Rough figures, taken from calculations and perturbed at random

baddeleyite-type HfO₂, (Ca_{Hf} + Hᵢ) complex by approximate HSE06 hybrid DFT (remark: the host may rearrange around Ca_Hf–H_i(+1); the host may rearrange around Ca_Hf(0)) => binding energy of the complex (energy cost of separating the pair) for Ca_{Hf}⁰ + Hᵢ⁺ -> (Ca_{Hf}-Hᵢ)⁺ 0.23 eV